Machine-learning estimates, not calculations

P63/mmc Tc(0001) on Fm-3m PbTe(100) by estimated r2SCAN+rVV10 (remark: this method failed a lab check: work of separation) -> work per unit area to separate the interface into two free surfaces 1.98 J m-2
P-1 HfZrO4(101) [baddeleyite (-101)] on P21/c Ba3P14(010) by estimated r2SCAN+rVV10 -> work per unit area to separate the interface into two free surfaces 0.77 J m-2
P63/mmc Be(10-10) on Fm-3m NaI(100) by estimated r2SCAN+rVV10 (remark: this method failed a lab check: work of separation) -> work per unit area to separate the interface into two free surfaces 0.37 J m-2
Pm-3m ScPt3(110) on P2/c YTaO4(001) by estimated r2SCAN+rVV10 (remark: this method failed a lab check: work of separation) -> work per unit area to separate the interface into two free surfaces 1.68 J m-2
cubic FeNi3(111) deposited on rhombohedral ZnPdF6(0001) by estimated r2SCAN+rVV10 (remark: this method failed a lab check: work of separation) -> work per unit area to separate the interface into two free surfaces 2.7 J m-2
P63/mmc Be(0001) on R-3m CuGaO2(01-12) by estimated r2SCAN+rVV10 (remark: this method failed a lab check: work of separation) -> work per unit area to separate the interface into two free surfaces 1.5 J m-2
rhombohedral SnSb2Te4(0001) deposited on orthorhombic LaRhO3(110) by estimated r2SCAN+rVV10 -> work per unit area to separate the interface into two free surfaces 0.78 J m-2
I4/mmm NbGa3(001) on Fd-3m CoAl2O4(100) by estimated r2SCAN+rVV10 (remark: this method failed a lab check: work of separation) -> work per unit area to separate the interface into two free surfaces 1.43 J m-2
tetragonal MnAl(001) deposited on hexagonal BaAl2O4(0001) by estimated r2SCAN+rVV10 (remark: this method failed a lab check: work of separation) -> work per unit area to separate the interface into two free surfaces 1.57 J m-2
F-43m CdSe(110) on I-42d AgGaS2(101) by estimated r2SCAN+rVV10 -> work per unit area to separate the interface into two free surfaces 0.66 J m-2
tetragonal WSi2(110) deposited on hexagonal Nb4AlC3(0001) by estimated r2SCAN+rVV10 -> work per unit area to separate the interface into two free surfaces 4.74 J m-2
trigonal Zr5Te6(11-20) deposited on monoclinic NbSe3(001) by estimated r2SCAN+rVV10 -> work per unit area to separate the interface into two free surfaces 1.11 J m-2
cubic V3Si(100) deposited on rhombohedral Ni3S2(10-11) by estimated r2SCAN+rVV10 -> work per unit area to separate the interface into two free surfaces 3.39 J m-2
rhombohedral Bi(01-12) deposited on cubic LaMg(110) by estimated r2SCAN+rVV10 -> work per unit area to separate the interface into two free surfaces 1.74 J m-2
monoclinic TaON(100) deposited on cubic K3OI(110) by estimated r2SCAN+rVV10 -> work per unit area to separate the interface into two free surfaces 0.53 J m-2
tetragonal PdHg(110) deposited on tetragonal TaO2(101) by estimated r2SCAN+rVV10 -> work per unit area to separate the interface into two free surfaces 1.52 J m-2
tetragonal FeNi(001) deposited on tetragonal TaRu(101) by estimated r2SCAN+rVV10 -> work per unit area to separate the interface into two free surfaces 4.78 J m-2
monoclinic Cu6Sn5(001) deposited on tetragonal Hf3Si2(100) by estimated r2SCAN+rVV10 -> work per unit area to separate the interface into two free surfaces 3.39 J m-2
Bi(0001) on Mo-ended Mo3Si(001) (A15 structure) by estimated r2SCAN+rVV10 (remark: this method has passed no lab check, and failed one on pairs that react) -> reversible work per unit area to separate the interface into two free surfaces 2.03 J m-2
Pm-3m PrMg(100) on I4/mmm BaO2(001) by estimated r2SCAN+rVV10 (remark: this method failed a lab check: work of separation) -> work per unit area to separate the interface into two free surfaces 6.42 J m-2
cubic Pt(110) deposited on rhombohedral RbTbSe2(10-14) by estimated r2SCAN+rVV10 (remark: this method failed a lab check: work of separation) -> work per unit area to separate the interface into two free surfaces 1.6 J m-2
Mg(0001)/MgCO3(10−14) (calcite type) by estimated r2SCAN+rVV10 (remark: this method failed a lab check: a work of adhesion's change between two substrates) -> reversible work per unit area to separate the interface into two free surfaces 0.37 J m-2
tetragonal V3S(100) deposited on hexagonal Ru(0001) by estimated r2SCAN+rVV10 -> work per unit area to separate the interface into two free surfaces 4.34 J m-2
cubic YNiSb(100) deposited on tetragonal Ga2AsP(001) [zincblende (100)] by estimated r2SCAN+rVV10 -> work per unit area to separate the interface into two free surfaces 1.74 J m-2
Rh(001) on ZrC(110) (rock salt structure) by estimated r2SCAN+rVV10 (remark: this method has passed no lab check, and failed one on pairs that react) -> reversible work per unit area to separate the interface into two free surfaces 5.16 J m-2
Rh(001)/SiO2(111) (α-cristobalite structure) by estimated r2SCAN+rVV10 (remark: this method failed a lab check: a work of adhesion's change between two substrates) -> reversible work per unit area to separate the interface into two free surfaces 1.03 J m-2
Fm-3m Na2O(110) on F-43m YNiSb(110) by estimated r2SCAN+rVV10 -> work per unit area to separate the interface into two free surfaces 1.08 J m-2
cubic DyH2(111) deposited on cubic HfO2(111) by estimated r2SCAN+rVV10 (remark: this method failed a lab check: work of separation) -> work per unit area to separate the interface into two free surfaces 2.09 J m-2
cubic HoTl(100) deposited on cubic LaMg3(111) by estimated r2SCAN+rVV10 -> work per unit area to separate the interface into two free surfaces 2.13 J m-2
tetragonal WSi2(001) deposited on orthorhombic Co2Si(001) by estimated r2SCAN+rVV10 -> work per unit area to separate the interface into two free surfaces 4.13 J m-2
hexagonal ThNi2(0001) deposited on cubic LuRh2(111) by estimated r2SCAN+rVV10 -> work per unit area to separate the interface into two free surfaces 3.99 J m-2
Pm-3n W(111) on Pm-3m LuMg(100) by estimated r2SCAN+rVV10 -> work per unit area to separate the interface into two free surfaces 4.25 J m-2